* TiPt₂In₅ (space group I4/mmm, tetragonal): ML-DFT (r2SCAN) (remark: probably metallic, and in good metals electrons carry most of the heat) κL,min 0.594 W m⁻¹ K⁻¹
* PrV₂O₆(ClO₃) (space group Pbcm, orthorhombic): ML-hybrid DFT (HSE06) (remark: 4f levels left out) estimated minimum direct energy gap 3.75 eV
* Ag9Pt2In (space group P4/mmm): ML-DFT (r2SCAN) CIELAB lightness L* 86.5
* Mo7CS16 (space group Cm): ML-r2SCAN shifted to the HSE06 gap Δn(λ → ∞) 0.52